Surrogate-model predictions

the cubic Laves phase PrPt2(110)/rutile RuO2(100) interface was studied in surrogate r2SCAN+rVV10, where its work of separation per unit area equals 3.61 J/m².
Within surrogate r2SCAN+rVV10, the cubic V3Sn(110)/zinc-blende AlSb(110) interface (remark: this method failed a lab check: work of separation) is found to have a work of separation per unit area of 3.41 J/m².
the hexagonal Nb2AlC(10-10)/hexagonal NbSe2(0001) interface was studied in surrogate r2SCAN+rVV10, where its work of separation per unit area equals 1.4 J/m².
the cubic AuZn(100)/orthorhombic TiSi(110) interface was studied in surrogate r2SCAN+rVV10, where its work of separation per unit area equals 2.33 J/m².
Within surrogate r2SCAN+rVV10, the tetragonal CuAl2(101)/tetragonal NbPd3(001) interface is found to have a work of separation per unit area of 3.66 J/m².
Within surrogate r2SCAN+rVV10, the bcc Na(110)/tetragonal SrGa4(112) interface is found to have a work of separation per unit area of 0.86 J/m².
Within surrogate r2SCAN+rVV10, the tetragonal MoO2(001)/orthorhombic Ca2Ge(011) interface (remark: this method failed a lab check: work of separation) is found to have a work of separation per unit area of 2.05 J/m².
the bcc Nb(100)/tetragonal CuAlS2(110) interface was studied in surrogate r2SCAN+rVV10 (remark: this method failed a lab check: work of separation), where its work of separation per unit area equals 2.51 J/m².
Within surrogate r2SCAN+rVV10, the tetragonal Ta2B(001)/triclinic Nb2Se9(001) interface (remark: this method failed a lab check: work of separation) is found to have a work of separation per unit area of 3.67 J/m².
Within surrogate r2SCAN+rVV10, the L12 VRh3(100)/perovskite YScO3(001) interface (remark: this method failed a lab check: work of separation) is found to have a work of separation per unit area of 2.4 J/m².
the tetragonal MoO2(100)/monoclinic Al2Ge2O7(11-1) interface was studied in surrogate r2SCAN+rVV10 (remark: this method failed a lab check: work of separation), where its work of separation per unit area equals 0.6 J/m².
Within surrogate r2SCAN+rVV10, Fm-3m CaF2(111) on R-3 BiI3(0001) is found to have a work of separation per unit area of 0.21 J/m².
Within surrogate r2SCAN+rVV10, R-3m BaTiF6(10-10) on Fd-3m MgSc2S4(100) is found to have a work of separation per unit area of 0.74 J/m².
Within surrogate r2SCAN+rVV10, the trigonal Ta2C(01-11)/cubic CsF(110) interface (remark: this method failed a lab check: work of separation) is found to have a work of separation per unit area of 0.81 J/m².
Within surrogate r2SCAN+rVV10, the cubic SrO(100)/spinel Co3O4(100) interface is found to have a work of separation per unit area of 1.74 J/m².
Within surrogate r2SCAN+rVV10, the tetragonal TaMoN(001)/tetragonal ZnF2(100) interface (remark: this method failed a lab check: work of separation) is found to have a work of separation per unit area of 1.67 J/m².
the NaTl-type LiGa(100)/cubic Ge(100) interface was studied in surrogate r2SCAN+rVV10 (remark: this method failed a lab check: work of separation), where its work of separation per unit area equals 1.67 J/m².
Within surrogate r2SCAN+rVV10, the TiSi2(010) (Cmcm)/orthorhombic Mo2C(111) interface is found to have a work of separation per unit area of 4.32 J/m².
Within surrogate r2SCAN+rVV10, the tetragonal Ba2Nb5O9(001)/orthorhombic LaRh(001) interface is found to have a work of separation per unit area of 1.97 J/m².
Within surrogate r2SCAN+rVV10, the tetragonal Ta2B(001)/cubic KZnF3(100) interface (remark: this method failed a lab check: work of separation) is found to have a work of separation per unit area of 2.04 J/m².
the tetragonal Nb5Se4(110)/rhombohedral LaCuO2(01-12) interface was studied in surrogate r2SCAN+rVV10 (remark: this method failed a lab check: work of separation), where its work of separation per unit area equals 0.81 J/m².
the hexagonal TaSi2(0001)/cubic MgAu(110) interface was studied in surrogate r2SCAN+rVV10, where its work of separation per unit area equals 2.36 J/m².
the hexagonal Co(0001)/hexagonal ScTe(10-11) interface was studied in surrogate r2SCAN+rVV10, where its work of separation per unit area equals 2.74 J/m².
the tetragonal FePd(001)/tetragonal CuGaS2(103) interface was studied in surrogate r2SCAN+rVV10 (remark: this method failed a lab check: work of separation), where its work of separation per unit area equals 2.65 J/m².
the hexagonal NbB2(11-20)/pyroxene-type BiGaO3(010) interface was studied in surrogate r2SCAN+rVV10 (remark: this method failed a lab check: work of separation), where its work of separation per unit area equals 0.82 J/m².
Pm-3m KMgF3(100) on Fm-3m CdF2(111) was studied in surrogate r2SCAN+rVV10, where its work of separation per unit area equals 0.53 J/m².
the hexagonal PrBr3(10-10)/rhombohedral NaYS2(0001) interface was studied in surrogate r2SCAN+rVV10, where its work of separation per unit area equals 0.24 J/m².
Pt3Sn(111) on Mo-ended SrMoO3(001) (cubic perovskite structure) was studied in surrogate r2SCAN+rVV10 (remark: this method has passed no lab check, and failed one on pairs that react), where its interface separation energy equals 1.86 J/m².
Fm-3m SrTe(100) on Pnma BaI2(100) was studied in surrogate r2SCAN+rVV10, where its work of separation per unit area equals 0.37 J/m².
P63/mmc ZrNi3(10-10) on Fm-3m ThSe(100) was studied in surrogate r2SCAN+rVV10, where its work of separation per unit area equals 2.65 J/m².
the hexagonal NbAu2(11-20)/trigonal Ta2C(10-10) interface was studied in surrogate r2SCAN+rVV10, where its work of separation per unit area equals 4.85 J/m².
the orthorhombic CrB(010)/trigonal La2O3(01-11) interface was studied in surrogate r2SCAN+rVV10 (remark: this method failed a lab check: work of separation), where its work of separation per unit area equals 1.41 J/m².